Surrogate-model predictions

At the ML-predicted HSE06 level, a vacancy on the N site paired with a Ni interstitial in hexagonal GaN shows an association energy for v_N(-1) + Ni_i(0) → v_N–Ni_i(-1) of 1.69 eV.
At the estimated HSE06 level, a complex of a single K atom replacing Si and a vacant O site at nearest-neighbour separation in α-quartz SiO2 shows a complex binding energy, K_Si(-1) + v_O(+2) → K_Si–v_O(+1) of 6.42 eV.
At the ML-estimated HSE06 level, the C_O-Re_Hf pair in baddeleyite-type HfO2 shows a complex binding energy with E_F at mid-gap of 2.13 eV.
At the ML-predicted HSE06 level, a complex of C replacing a Ga atom and a Cu_i interstitial in ZB GaAs shows a binding energy (positive if they attract) (between neutral defects) of 1.41 eV.